Machine-learning estimates, not calculations

According to ML-predicted r²SCAN+rVV10, LaH2(110) with a Ti(0001) overlayer has a work of separation per unit area of 2.04 J/m². At the ML-predicted r²SCAN+rVV10 level, SrCuAs(10-10) with a PtGe2(110) overlayer (remark: this method failed a lab check: work of separation) shows a work of separation per unit area of 1.27 J/m².